Surrogate-model predictions for possibly hypothetical materials (not simulated directly)

MgHf2O2(PO4)2 (space group P-1) by ML-r2SCAN+U shifted to the HSE06 gap → direct absorption at 589 nm 0.0 per μm
TlAgCa2Cl6 (space group R3) by ML-r2SCAN shifted to the HSE06 gap + SOC → direct absorption at 589 nm 0.0 per μm
Rb3LaAsPO8 (space group Cmmm) by ML-r2SCAN shifted to the HSE06 gap → direct absorption at 589 nm 0.0 per μm
Sn3GeSe4 (space group R3m) by ML-r2SCAN+rVV10 shifted to the HSE06 gap → direct absorption at 589 nm 66.0 per μm